# ML estimates for possibly hypothetical materials (not first-principles results)

ML-r2SCAN run on Ca₃Mn₄Ge₄ (#217) finished: modulus of rigidity = 39.7 GPa
ML-r²SCAN+rVV10 run on MgZrTe3 (P2/m) finished: modulus of rigidity = 21.4 GPa